formula & method & remark & n-SBH [eV] \\
\hline
TiN/6H-SiC (000-1) contact & ML-r2SCAN with HSE06 band edges & this method failed a lab check & 0.65 \\
ZrOs/InAlP2 (001) contact & ML-r2SCAN with HSE06 band edges & this method failed a lab check & 0.94 \\